Estimates from a network trained on simulations:

ML-r²SCAN run on YTi2Cu9 (P4/mmm) finished: universal anisotropy index = 1.06
ML-r²SCAN run on Co2IrGa3 (P4/mmm) finished: reflectance (450 nm) = 43.0 %
ML-r²SCAN run on MnNiGa (P63/mmc) finished: zero point energy = 33.0 meV/atom
ML-r²SCAN run on Ba2Sr2Cu (I-42m) finished: elastic constant (C66) = 6.1 GPa
ML-r²SCAN run on Ag2ZnSiTe3S (Cm) finished: largest harvesting figure = 0.48 GPa
ML-r2SCAN+rVV10 run on Fm-3m KI(100) on R-3m CuAlO2(01-12), fit 2 finished: interface dipole = -0.53 eV
ML-r2SCAN shifted to the HSE06 gap run on K2BaThF8 (I-4m2) finished: estimated onset above band gap = 0.196 eV
ML-r²SCAN run on Li3La2Fe3Ge13 (Cm) finished: lowest plasmon = 15.7 eV